- NbRh3/SiGe (110) Schottky contact: ML-DFT (r2SCAN) specific interfacial energy -0.43 J m⁻²
- RhSn/InAs (001) Schottky contact: ML-DFT (r2SCAN) specific interfacial energy 0.84 J m⁻²